Estimates for ideal, clean interfaces

P4/mmm FePd(101) on Cmmm Ta5B6(010); ML-r2SCAN+rVV10; work of separation per unit area 5.02 J m⁻²
Ru(0001)/Ba2NF(0001) junction; ML-r2SCAN+rVV10 (remark: this method failed a lab check: work of separation); work of separation per unit area 1.17 J m⁻²
cubic La(100)/hexagonal Si3N4(10-10) junction; ML-r2SCAN+rVV10 (remark: this method failed a lab check: work of separation); work of separation per unit area 3.09 J m⁻²
BaNb7O9(001)/AgCoO2(0001) junction; ML-r2SCAN+rVV10 (remark: this method failed a lab check: work of separation); work of separation per unit area 0.98 J m⁻²
InP(100)/MgSe(100) junction; ML-r2SCAN+rVV10; work of separation per unit area 0.46 J m⁻²
MoSe2(0001)/TmOI(001) junction; ML-r2SCAN+rVV10; work of separation per unit area 0.26 J m⁻²
SrNbO3(100)/TiAl(001) junction; ML-r2SCAN+rVV10; work of separation per unit area 2.82 J m⁻²
Pm-3m CoAl(110) on Fm-3m NiSi2(110); ML-r2SCAN+rVV10; work of separation per unit area 4.16 J m⁻²